Estimates for ideal, clean interfaces

1. orthorhombic ScGe(001)/aragonite-type LaBO₃(101) interface: ML-predicted r2SCAN+rVV10 (remark: this method failed a lab check: work of separation) work of separation 1.1 J/m²
2. cubic Fe₄N(100)/hexagonal WS₂(0001) interface: ML-predicted r2SCAN+rVV10 (remark: this method failed a lab check: work of separation) work of separation 1.4 J/m²
3. antiperovskite Ti₃AlN(110)/cubic LaH₂(110) interface: ML-predicted r2SCAN+rVV10 work of separation 2.4 J/m²
4. tetragonal WB(001)/tetragonal AgAlSe₂(103) interface: ML-predicted r2SCAN+rVV10 (remark: this method failed a lab check: work of separation) work of separation 1.3 J/m²
5. monoclinic Te₂O₅(100)/orthorhombic Bi₂O₂S(021) interface: ML-predicted r2SCAN+rVV10 work of separation 0.6 J/m²
6. cubic Na₂S(110)/orthorhombic Ca₃AsN(100) interface: ML-predicted r2SCAN+rVV10 work of separation 0.6 J/m²
7. P63/mmc ScTe(10-10) on P63/mmc InSe(0001): ML-predicted r2SCAN+rVV10 (remark: this method failed a lab check: work of separation) work of separation 0.2 J/m²
8. cubic ScAl₃(100)/tetragonal ScPO₄(110) interface: ML-predicted r2SCAN+rVV10 (remark: this method failed a lab check: work of separation) work of separation 0.8 J/m²
9. orthorhombic YGe₃(010)/orthorhombic Bi₂GeO₅(100) interface: ML-predicted r2SCAN+rVV10 (remark: this method failed a lab check: work of separation) work of separation 3.2 J/m²
10. cubic LaPb₃(110)/orthorhombic BaZnF₄(010) interface: ML-predicted r2SCAN+rVV10 (remark: this method failed a lab check: work of separation) work of separation 0.6 J/m²
11. tetragonal YSi₂(103)/fcc Pd(100) interface: ML-predicted r2SCAN+rVV10 work of separation 4.5 J/m²
12. monoclinic XeF₄(10-2)/orthorhombic HfGeTe₄(010) interface: ML-predicted r2SCAN+rVV10 work of separation 0.3 J/m²
13. MAX-phase Ti₂AlN(10-10)/orthorhombic RuB₂(001) interface: ML-predicted r2SCAN+rVV10 work of separation 3.5 J/m²
14. L10 NbIr(100)/orthorhombic Ag₂SeO₄(001) interface: ML-predicted r2SCAN+rVV10 (remark: this method failed a lab check: work of separation) work of separation 4.3 J/m²
15. P63/mmc Tc(10-10) on Fdd2 PtF4(110): ML-predicted r2SCAN+rVV10 (remark: this method failed a lab check: work of separation) work of separation 3.7 J/m²
16. rock-salt LaBi(100)/cubic GeTe(100) interface: ML-predicted r2SCAN+rVV10 (remark: this method failed a lab check: work of separation) work of separation 0.8 J/m²